Crystal; Symmetry; Case; Method; Remark; Result
SrLaYNiO₅; P2; -; ML-DFT-HSE06; -; estimated band gap with spin-orbit coupling 4.21 eV
La₂ScRh₄As₃; P4̄m2; -; ML-DFT-r2SCAN; -; reflectance (550 nm) 45.2 %
SrLa2O4; Cmcm; -; ML-DFT-r2SCAN; -; strongest infrared line's intensity 1925 km/mol
MoTiSnS₃; P2₁/m; -; ML-DFT-r2SCAN; -; elastic constant (C12) 28 GPa
Rb₂CsCoF₆; C2/m; -; ML-r2SCAN+U and HSE06; -; highest polar longitudinal frequency 552 cm-1
Ni₆AuGe; P6̄m2; -; ML-DFT-r2SCAN; -; elastic constant (C33) 321 GPa
Al₀.₆₉Si₀.₁₉Hf₀.₁₂O₁.₆₅₅ glass; -; -; ML-r2SCAN+rVV10; a learned potential made the glass; mean coordination of the cations 4.69
BiScTe₃; R3m; at 300 kelvin; ML-r2SCAN+rVV10; -; lattice thermal conductivity in 100 nm grains 1.52 W/(m K)